Learned estimates of DFT results.

Cs1 O6 Sb1 Sr3 (space group R-3c, rhombohedral), at 300 K
functional: ML-DFT (r2SCAN)
lattice thermal conductivity: 3.44 W/(m K)

Ca6 P2 S1 Te3 (space group Cmm2, orthorhombic)
functional: ML-r2SCAN+rVV10
cohesive energy with spin-orbit coupling: 4.19 eV/atom